ML estimates for real and hypothetical materials (not simulated directly).

When a-La0.6Ti0.35Al0.05O1.675 is calculated with ML-r²SCAN with HSE06's shift (remark: a learned potential made the glass; this method failed a lab check), the refractive index (633 nm) is 2.105.
When Sr2SnTeSe2 (P21/c) is calculated with ML-HSE06, the predicted direct band gap with SOC is 1.76 eV.
When Nb2Co3O3 (Pmmm) is calculated with ML-r2SCAN, the reflectivity at 450 nm is 49.5 %.
We ran ML-r²SCAN+rVV10 shifted to the HSE06 gap on Ba2CuAgSb2 (P-1) and found that its birefringence at a wavelength of 589 nm is 0.94.
When ordered Al0.25Ga0.75Au (Pm-3m) is calculated with ML-r2SCAN, the ε_2^inter(0.5 eV) is 82.
When CsEuCr2O8 (P-3m1) is calculated with ML-r²SCAN shifted to the HSE06 gap, the refractive index extrapolated to infinite wavelength is 1.79.
We ran ML-r²SCAN+rVV10 on HgSiSe3 (C2/m) and found that its elastic stiffness C12 is 14 GPa.
We ran ML-r2SCAN on Sc6InAu5 (Cmmm) and found that its DOS at the Fermi level is 0.595 per eV per atom.
When ThIrGa6 (P4/mmm) is calculated with ML-r2SCAN, the ε_2^inter(5 eV) is 9.7.
We ran ML-r2SCAN on PtLa6Si3B6O24F2 (P-1) and found that its predicted smallest valence-to-conduction band separation at the same k-point is 2.83 eV.
When LaRh3Pr4O12 (Im-3) is calculated with ML-r2SCAN, the m_h* (DOS) is 5.5 m0.
We ran ML-r²SCAN+rVV10 on Ca3As2P (P-62m) and found that its vibrational free energy F_vib at T = 1000 K is -373 meV per atom.